compound	method	volumetric mass density [g cm⁻³]
a-La0.45Si0.4Mg0.15O1.122N0.335	an ML model of a learned potential	4.74
amorphous Si59Y36Mg5 oxide	an ML model of a learned potential	3.40